Estimated by a model fitted to DFT

θ-Al2O3 [C2/m], Na on Al's site next to interstitial Be; estimated hybrid DFT (HSE06) (remark: shallow levels aren't counted); charge-state transition level (0/−2) referenced to the VBM 6.17 eV
wurtzite ZnO, V(Zn)-mediated Nb(Zn) diffusion, q = 0; estimated hybrid DFT (HSE06); migration barrier 1.66 eV
α-quartz SiO2, complex formed by a substitutional Zr impurity at the Si site and Be in an interstitial position; ML-hybrid DFT (HSE06); binding energy Eb (Zr(Si)′ + Be(i)× -> (Zr(Si)-Be(i))′, > 0 is attractive) 0.63 eV
wurtzite AlN [P63mc], Cd on Al's site next to a vacancy of Al; ML-estimated hybrid DFT (HSE06); binding energy Eb (Cd(Al)′ + V(Al)′′ -> (Cd(Al)-V(Al))′′′, > 0 is attractive) -0.64 eV
zinc-blende InP [F-43m], K on In's site next to N on P's site; surrogate hybrid DFT (HSE06); binding energy Eb (K(In)× + N(P)× -> (K(In)-N(P))×, > 0 is attractive) 0.91 eV
ZB GaAs, complex formed by a substitutional Al impurity at the Ga site and Mn in an interstitial position; surrogate hybrid DFT (HSE06) (remark: shallow levels aren't counted); charge-state transition level (+2/+1) referenced to the VBM 0.32 eV
tetragonal rutile SnO2, complex formed by a substitutional Si impurity at the Sn site and a substitutional Zr impurity at the Sn site; ML-hybrid DFT (HSE06) (remark: shallow levels aren't counted); charge-state transition level (+2/+1) referenced to the VBM 0.03 eV
Ga1 In1 O4 Zn1 [P2/m], complex formed by a substitutional Al impurity at the Zn site and a substitutional Sn impurity at the Zn site, ordered arrangement of the alloy atoms; ML-predicted hybrid DFT (HSE06); binding energy Eb (Al(Zn)• + Sn(Zn)• -> (Al(Zn)-Sn(Zn))••, > 0 is attractive) -0.38 eV
4H-SiC, V(Si)-mediated Hf(Si) diffusion, q = +2; ML-predicted DFT (r2SCAN); migration barrier 5.46 eV
monoclinic HfO2 [P21/c], N on O's site next to interstitial vanadium (V, which isn't a vacancy); ML-estimated hybrid DFT (HSE06); binding energy Eb (N(O)′ + vanadium(i)•• -> (N(O)-vanadium(i))•, > 0 is attractive) 1.05 eV
tetragonal ZrO2, vanadium diffusing interstitially, q = 0; ML-DFT (r2SCAN); migration barrier 2.01 eV
zinc-blende ZnSe [F-43m], Ge on Zn's site next to a vacancy of Zn; ML-estimated hybrid DFT (HSE06); binding energy Eb (Ge(Zn)•• + V(Zn)× -> (Ge(Zn)-V(Zn))••, > 0 is attractive) 0.5 eV
β-Ga2O3 [C2/m], Nb on Ga's site next to interstitial Cu; ML-estimated hybrid DFT (HSE06) (remark: shallow levels aren't counted); charge-state transition level (+1/−1) referenced to the VBM 4.09 eV
wurtzite GaN, complex formed by a substitutional C impurity at the N site and a substitutional Cu impurity at the Ga site; surrogate hybrid DFT (HSE06); binding energy Eb (C(N)• + Cu(Ga)× -> (C(N)-Cu(Ga))•, > 0 is attractive) 2.47 eV
HfZrO4 [Pc], Mg on Hf's site next to Zn on Zr's site, an ordered alloy; ML-hybrid DFT (HSE06); binding energy Eb (Mg(Hf)• + Zn(Zr)× -> (Mg(Hf)-Zn(Zr))•, > 0 is attractive) 1.24 eV
B3 AlAs, complex formed by a substitutional Ba impurity at the Al site and a substitutional Ba impurity at the Al site; ML-hybrid DFT (HSE06) (remark: shallow levels aren't counted); charge-state transition level (+2/+1) referenced to the VBM 0.32 eV
argutite (GeO2), complex formed by a substitutional Na impurity at the Ge site and a substitutional Sb impurity at the Ge site; surrogate hybrid DFT (HSE06); binding energy Eb (Na(Ge)• + Sb(Ge)• -> (Na(Ge)-Sb(Ge))••, > 0 is attractive) 0.02 eV
β-Si3N4 [P63/m], Sn on Si's site next to Y on Si's site; ML-estimated hybrid DFT (HSE06) (remark: shallow levels aren't counted); charge-state transition level (0/−1) referenced to the VBM 1.01 eV
c-In2O3, complex formed by a substitutional Mo impurity at the In site and a substitutional Sb impurity at the In site; surrogate hybrid DFT (HSE06); binding energy Eb (neutral pair from neutral constituents, > 0 is attractive) -0.39 eV
cubic diamond (C), complex formed by a substitutional P dopant and a substitutional Se dopant; ML-estimated hybrid DFT (HSE06); binding energy Eb (neutral pair from neutral constituents, > 0 is attractive) 0.8 eV
Hf1 O4 Si1 [I41/amd], complex formed by a substitutional Se impurity at the O site and a substitutional Ti impurity at the Si site; ML-hybrid DFT (HSE06) (remark: shallow levels aren't counted); charge-state transition level (+4/+2) referenced to the VBM 0.7 eV
c-Si, complex formed by a substitutional In dopant and a substitutional O dopant; ML-estimated hybrid DFT (HSE06) (remark: shallow levels aren't counted); charge-state transition level (+1/0) referenced to the VBM 0.67 eV
hexagonal La2O3 [P-3m1], complex formed by a substitutional N impurity at the O site and a substitutional W impurity at the La site; ML-predicted hybrid DFT (HSE06); binding energy Eb (N(O)′ + W(La)′′ -> (N(O)-W(La))′′′, > 0 is attractive) 0.43 eV
2H-WS2 [P63/mmc], F on S's site next to Nb on W's site; ML-estimated hybrid DFT (HSE06); binding energy Eb (neutral pair from neutral constituents, > 0 is attractive) 1.61 eV
B1 N1 [F-43m], complex formed by a substitutional Cl impurity at the N site and a substitutional Li impurity at the B site; ML-hybrid DFT (HSE06) (remark: shallow levels aren't counted); charge-state transition level (+2/+1) referenced to the VBM 0.07 eV
cubic BAs [F-43m], complex formed by a substitutional Na impurity at the B site and a substitutional Sr impurity at the B site; ML-hybrid DFT (HSE06); binding energy Eb (Na(B)′ + Sr(B)× -> (Na(B)-Sr(B))′, > 0 is attractive) 1.05 eV
2H-WSe2, complex formed by a substitutional Hf impurity at the W site and a substitutional Li impurity at the W site; ML-estimated hybrid DFT (HSE06); binding energy Eb (Hf(W)′ + Li(W)′ -> (Hf(W)-Li(W))′′, > 0 is attractive) 0.68 eV
sinoite (Si2N2O), complex formed by a substitutional Ga impurity at the Si site and vanadium in an interstitial position; estimated hybrid DFT (HSE06); binding energy Eb (Ga(Si)′ + vanadium(i)′ -> (Ga(Si)-vanadium(i))′′, > 0 is attractive) -0.35 eV
tetragonal SrTiO3, V(O)-mediated F(O) diffusion, q = +3; ML-DFT (r2SCAN); migration barrier 0.69 eV
periclase (MgO), complex formed by a substitutional C impurity at the O site and a vacancy on the Mg sublattice; ML-hybrid DFT (HSE06); binding energy Eb (C(O)′ + V(Mg)′′ -> (C(O)-V(Mg))′′′, > 0 is attractive) -0.79 eV
ceria (CeO2), complex formed by a substitutional Mg impurity at the Ce site and a substitutional Y impurity at the Ce site; ML-hybrid DFT (HSE06); binding energy Eb (neutral pair from neutral constituents, > 0 is attractive) 0.86 eV
alpha-SnO, complex formed by a substitutional S impurity at the O site and Co in an interstitial position; surrogate hybrid DFT (HSE06) (remark: shallow levels aren't counted); charge-state transition level (+2/+1) referenced to the VBM 0.38 eV